LiBaInO3 (P21/m), In and Ba on each other's sites, charge: 0 by ML-DFT (r2SCAN) -> energy to exchange two nearby atoms 2.32 eV
In4GeAs2Te (I-42m), As and Te on each other's sites, charge: 0 by ML-r²SCAN+rVV10 -> energy to exchange two nearby atoms 0.02 eV
CrFr2Se2 (Ibam, no. 72), Cr–Fr antisite pair, charge: 0 by ML-DFT (r2SCAN) -> energy to exchange two nearby atoms 3.47 eV
Sc2CoGa (Fm-3m), Co and Ga on each other's sites, charge: 0 by ML-DFT (r2SCAN) -> energy to exchange two nearby atoms 0.35 eV
Ca3O8V2 (Cmce, no. 64), V–Ca antisite pair, charge: 0 by ML-DFT (r2SCAN) -> energy to exchange two nearby atoms 4.93 eV
Gd2CrO6 (C2/c), Gd and Cr on each other's sites, charge: 0 by ML-DFT (r2SCAN) -> energy to exchange two nearby atoms 4.17 eV
Ca2Mg2S12SnTb4 (I-42d, no. 122), Tb–Mg antisite pair, charge: 0 by ML-DFT (r2SCAN) -> energy to exchange two nearby atoms 1.20 eV
Cs2PbGe (I41/a), Cs and Ge on each other's sites, charge: 0 by ML-DFT (r2SCAN) -> energy to exchange two nearby atoms 1.88 eV
FeTi2O2(AsO4)2 (P21/c), Fe and Ti on each other's sites, charge: 0 by ML-r²SCAN+U -> energy to exchange two nearby atoms 1.03 eV
Be5HgO6 (C2/m, no. 12), Be–Hg antisite pair, charge: 0 by ML-DFT (r2SCAN) -> energy to exchange two nearby atoms 1.20 eV
As3InP18Sr11 (P-1, no. 2), In–Sr antisite pair, charge: 0 by ML-r²SCAN+rVV10 -> energy to exchange two nearby atoms 1.70 eV
BaCoGe2 (Cmcm, no. 63), Ba–Co antisite pair, charge: 0 by ML-DFT (r2SCAN) -> energy to exchange two nearby atoms 3.96 eV